Y5As4S (Immm) by ML-r2SCAN+rVV10 -> G 60 GPa
triclinic Zr48InSi15 (P1) by ML-DFT (r2SCAN) -> G 57 GPa
rhombohedral CeThN2 (R-3m) by ML-r2SCAN+rVV10 -> G 88 GPa
CaY2In2 (Pmc21) by ML-DFT (r2SCAN) -> G 26.5 GPa
tetragonal HfZr2Si2 (P4/mbm) by ML-DFT (r2SCAN) -> G 100 GPa
orthorhombic TaV3Mo8 (Cmmm) by ML-DFT (r2SCAN) -> G 105 GPa
tetragonal ScTi2Mn (I4/mmm) by ML-DFT (r2SCAN) -> G 41.4 GPa
Ta3WAgNi3B4 (Pm) by ML-DFT (r2SCAN) -> G 147 GPa
trigonal Sc3Ga7Si3Ni7 (P3) by ML-DFT (r2SCAN) -> G 71 GPa
orthorhombic MgGa2SiN4 (Cmc2_1) by ML-DFT (r2SCAN) -> G 110 GPa
orthorhombic Tm4Sc6Ru5C20 (Ima2) by ML-DFT (r2SCAN) -> G 93 GPa
cubic RbLi2P (Fm-3m) by ML-r2SCAN+rVV10 -> G 17.5 GPa
trigonal Sr2AlBi2 (P-31c) by ML-r2SCAN+rVV10 -> G 15.7 GPa
orthorhombic MnPt2 (Cmcm) by ML-DFT (r2SCAN) -> G 79 GPa
tetragonal BaTi2Al2 (I4/mmm) by ML-DFT (r2SCAN) -> G 29.1 GPa
cubic Zn2In3Nb3O12 (I2_13) by ML-DFT (r2SCAN) -> G 44.7 GPa
monoclinic NaAsSe2 (C2/c) by ML-r2SCAN+rVV10 -> G 12.3 GPa
orthorhombic LaCoSi2 (Cmcm) by ML-DFT (r2SCAN) -> G 64 GPa
Ni8Pt2Ge (P-421m) by ML-DFT (r2SCAN) -> G 83 GPa
tetragonal Sc2NbZn2Si4Pd2Ru3 (P-4m2) by ML-DFT (r2SCAN) -> G 69 GPa
orthorhombic Sc6Ni5Pt (Cmmm) by ML-DFT (r2SCAN) -> G 47.9 GPa
hexagonal CsSc(SeO3)2 (P6_3) by ML-r2SCAN+rVV10 -> G 20.5 GPa
AgHoS2 (R-3m) by ML-r2SCAN+rVV10 -> G 16.1 GPa
rhombohedral Cs5V2AgO9 (R-3m) by ML-DFT (r2SCAN) -> G 11.0 GPa